Output of a DFT surrogate for materials that may not exist

[ML-r2SCAN meta-GGA] La3AgN in Cmcm: interband contribution to ε_2 at 0.5 eV = 64
[ML-r2SCAN meta-GGA] TaTeIrRh4Pb in Amm2: interband contribution to ε_2 at 0.5 eV = 44.1
[ML-r2SCAN meta-GGA] Yb2GaNi2Ge6 in P-3m1: interband contribution to ε_2 at 0.5 eV = 77
[ML-r2SCAN meta-GGA] Sc6Ru5B in Immm: interband contribution to ε_2 at 0.5 eV = 74
[ML-r2SCAN meta-GGA] CaFe5Cu6 in Cmmm: interband contribution to ε_2 at 0.5 eV = 69
[ML-r2SCAN meta-GGA] Sm2Tl in Pmmn: interband contribution to ε_2 at 0.5 eV = 35.3
[ML-r2SCAN meta-GGA] La6Er5Ta3Ga15Ag9 in P2/m: interband contribution to ε_2 at 0.5 eV = 61
[ML-r2SCAN meta-GGA] Zr2AlZn3 in Amm2: interband contribution to ε_2 at 0.5 eV = 52
[ML-r2SCAN meta-GGA] Mg5Zn in Cmmm: interband contribution to ε_2 at 0.5 eV = 108
[ML-r2SCAN meta-GGA] Zn2Ag7Pd2Au7 in Immm: interband contribution to ε_2 at 0.5 eV = 83
[ML-r2SCAN meta-GGA] N3NiSi3 in C2/m: interband contribution to ε_2 at 0.5 eV = 13.5
[ML-r2SCAN meta-GGA] NbPd9Sn2 in P4/mmm: interband contribution to ε_2 at 0.5 eV = 35.8